Estimates for ideal, clean interfaces

a cubic FeNi3 (111)/cubic LaS (100) junction was studied in ML-estimated r2SCAN+rVV10, where its ideal work of separation equals 2.2 J m⁻². Within ML-estimated r2SCAN+rVV10, a cubic NdZn (100)/hexagonal BaAg5 (11-21) junction is found to have an ideal work of separation of 1.93 J m⁻². Fm-3m NbN(100) on P63/mmc WB2(0001) was studied in ML-estimated r2SCAN+rVV10, where its ideal work of separation equals 3.47 J m⁻². a tetragonal AgInS2 (101)/tetragonal MgH2 (110) junction was studied in ML-estimated r2SCAN+rVV10, where its ideal work of separation equals 0.82 J m⁻².